Machine-learning estimates for possibly hypothetical materials (not first-principles results).

[ML-r²SCAN] cesium barium osmium oxide Cs2BaOsO6 in Fm-3m, cubic, (331) slab: ionization potential = 4.00 eV
[ML-r²SCAN] Sc3Ti3Be3Al5Cu2O22 (100) surface in Pna2_1, orthorhombic: ionization potential = 4.45 eV
[ML-r²SCAN] NaGd2Sb3O11 (111) surface in Pn-3, cubic: ionization potential = 6.29 eV
[ML-r²SCAN] NdSF in P4/nmm, (001) surface (remark: 4f levels left out): ionization potential = 6.74 eV
[ML-r²SCAN] KAu3GeS4 (001) surface in Pbca, orthorhombic: ionization potential = 5.20 eV
[ML-r2SCAN+rVV10] SrB3I6 in P21/c, (001) surface: ionization potential = 6.26 eV
[ML-r²SCAN] magnesium tantalum oxide Mg5Ta4O15 in Cmce, orthorhombic, (100) slab: ionization potential = 7.29 eV
[ML-r2SCAN+rVV10] SiO(TeO3) in Pnma, (001) surface: ionization potential = 6.65 eV
[ML-r²SCAN] BaMgPd2O6 in Pnma, (001) surface: ionization potential = 4.89 eV
[ML-r2SCAN+rVV10] Cd2ZnS2Se (100) surface in Cmc2_1, orthorhombic: ionization potential = 6.29 eV
[ML-r²SCAN] Sr4Pb2Ga3Ta3O18 (11-1) surface in P2_1/c, monoclinic: ionization potential = 5.60 eV
[ML-r²SCAN] BaSr2Cu2Sc2O5S2 (105) surface in I4/mmm, tetragonal: ionization potential = 3.10 eV
[ML-r²SCAN] potassium rubidium tin sulfide KRb3Sn4S6 in Cmmm, orthorhombic, (110) slab: ionization potential = 3.66 eV
[ML-r2SCAN+U] VSiF6 (0001) surface in R-3, rhombohedral: ionization potential = 5.46 eV
[ML-r2SCAN+rVV10] copper vanadium sulfide Cu3VS4 in P-43m, cubic, (221) slab: ionization potential = 4.89 eV
[ML-r²SCAN] cerium iron iodide CeFeI6 in P-31m, trigonal, (0001) slab: ionization potential = 6.35 eV
[ML-r²SCAN] Cu2CoGeSe4 (102) surface in I-4, tetragonal: ionization potential = 5.32 eV
[ML-r2SCAN+rVV10] YMgTlCd2Hg3Te8 in P-1, (110) surface: ionization potential = 5.39 eV
[ML-r²SCAN] sodium lutetium titanium oxide NaLuTi2O6 in Pmc2_1, orthorhombic, (110) slab: ionization potential = 6.47 eV
[ML-r²SCAN] Ca(SH)2 (calcium sulfhydrate) in Pnnm, orthorhombic, (111) slab: ionization potential = 5.76 eV
[ML-r²SCAN] bismuth strontium oxide Bi2SrO4 in Fddd, orthorhombic, (111) slab: ionization potential = 4.42 eV
[ML-r²SCAN] NiTa2O6 in Pnma, (201) surface: ionization potential = 6.55 eV
[ML-r²SCAN] CuAl2TaN4 in P-3m1, (20-21) surface: ionization potential = 4.69 eV
[ML-r²SCAN] barium gallium nitride Ba3GaN3 in Pnma, orthorhombic, (011) slab: ionization potential = 1.83 eV